Machine-learning estimates for real and hypothetical materials (not simulated directly)

| crystal | space group | theory | V/N [Å³ per atom] |
|---|---|---|---|
| O₂H₈I₃NSn | Cm | ML-r²SCAN+rVV10 | 16.8 |